Machine-learning estimates, not calculations

Q: What does surrogate r2SCAN+rVV10 give for tetragonal AgInSe2(110)/cubic Cs2PbCl6(110)?
A: The ideal work of separation (W_sep) is 0.23 J/m².

Task: estimate the surrogate r2SCAN+rVV10 result for Nb(110) on Zr-ended SrZrO3(010) (orthorhombic perovskite structure) (remark: this method failed a lab check: a work of adhesion's change between two substrates).
Answer: separation work 1.83 J/m²

Q: What does surrogate r2SCAN+rVV10 give for Cmc21 Ge2ON2(010) on C2/m MgV2O6(10-1)?
A: The ideal work of separation (W_sep) is 1.1 J/m².

Task: estimate the surrogate r2SCAN+rVV10 result for L12 TmIn3(111)/rhombohedral RbLaO2(0001) (remark: this method failed a lab check: work of separation).
Answer: ideal work of separation (W_sep) 0.33 J/m²